Estimated by a model fitted to DFT

zinc-blende ZnTe(110)/orthorhombic SiSe₂(010) was studied in surrogate r²SCAN+rVV10, where its work of separation equals 0.2 J m⁻².